Rough figures, taken from calculations and perturbed at random

Task: estimate the approximate HSE06 result for a nearest-neighbor pair of a Sc atom occupying a Hf site and Ca at a Hf site in monoclinic HfO2 (space group P21/c) (remark: the host may rearrange around Ca_Hf–Sc_Hf(0); the host may rearrange around Ca_Hf–Sc_Hf(-1)).
Answer: (0/-1) level measured from the valence band maximum 1.01 eV

Task: estimate the approximate HSE06 result for the La_Zr-Nb_Zr complex in monoclinic ZrO2 (space group P21/c).
Answer: charge-conserving binding energy for La_Zr(-1) + Nb_Zr(0) → La_Zr–Nb_Zr(-1) 0.05 eV

Task: estimate the approximate HSE06 result for Si on Ga's site next to a vacancy of N in wurtzite GaN.
Answer: ε(+2/+1) − E_V 2.46 eV

Task: estimate the approximate HSE06 result for a complex of the Zr_Ga substitutional defect and Zr substituting for Ga at nearest-neighbour separation in monoclinic Ga2O3.
Answer: neutral binding energy -0.57 eV

Task: estimate the approximate HSE06 result for interstitial Ti atoms in the +2 charge state in 4H-SiC (unpaired electrons: 2).
Answer: migration barrier (within the (0 0 1) plane) 2.9 eV

Task: estimate the approximate HSE06 result for substitutional Zn on the Al site next to Ga substituting for Al in α-Al2O3.
Answer: binding energy for all-neutral constituents 0.21 eV

Q: What does approximate HSE06 give for the C-on-O substitution and Y on the Hf sublattice on neighbouring sites in HfZrO4 (space group Pc) (an ordered alloy)?
A: The charge-conserving binding energy for C_O(0) + Y_Hf(-1) → C_O–Y_Hf(-1) is 0.09 eV.

Task: estimate the approximate HSE06 result for one Te atom in place of a host Si atom adjacent to a single Sn atom replacing Si in silicon.
Answer: ε(+2/+1) − E_V 1.31 eV